Surrogate-model predictions

Compound  Functional  Remark  Interface separation energy [J m-2]
ZrS(001) with a FeCo(110) overlayer  estimated r²SCAN+rVV10  -  1.96
P63/mmc Ta2AlC(0001) on Pnma LaGaO3(001)  estimated r²SCAN+rVV10  this method failed a lab check: work of separation  2.9
Cmcm Pd3S(111) on P-3m1 CaMg2As2(10-11)  estimated r²SCAN+rVV10  this method failed a lab check: work of separation  1.93
P6/mmm ZrB2(0001) on Fm-3m TaC(100)  estimated r²SCAN+rVV10  -  3.79
Ca2ZnN2(001) with a Ta(100) overlayer  estimated r²SCAN+rVV10  this method failed a lab check: work of separation  2.4
Imm2 Cu2GeTe3(010) on P-6m2 LiPd(10-10)  estimated r²SCAN+rVV10  -  1.52
P4/mmm FePt(100) on Im-3m Fe(110)  estimated r²SCAN+rVV10  -  4.43
ZrSe3(001) with a NbAs(103) overlayer  estimated r²SCAN+rVV10  this method failed a lab check: work of separation  0.58
Ru5Si3(010) with a CuAu(001) overlayer  estimated r²SCAN+rVV10  -  3.52
BaGeF6(10-10) with a MoSi2(001) overlayer  estimated r²SCAN+rVV10  this method failed a lab check: work of separation  0.76
SrMg2Sb2(0001) with a SrZn2P2(0001) overlayer  estimated r²SCAN+rVV10  -  0.9
orthorhombic SrZrO3(101) with a Ba2Nb5O9(001) overlayer  estimated r²SCAN+rVV10  this method failed a lab check: work of separation  2.6